Crystal & Space group & System & Functional & Result \\
\hline
VRh & No. 227 & - & ML-OFR2 & atomic volume 13.4 Å^3/atom \\
Sr$_{2}$SiO$_{4}$ & No. 164 & at 300 K & ML-r2SCAN & median heat-carrier MFP 7.9 nm \\
Mg$_{6}$HfCrS$_{8}$ & No. 123 & - & ML-r2SCAN & spin wave (SW) bandwidth W$_{SW}$ 95 meV \\
Lu$_{6}$MgCo$_{3}$Ru$_{2}$ & No. 8 & - & ML-r2SCAN & ρλ 34.4 ×10⁻¹⁶ Ω m² \\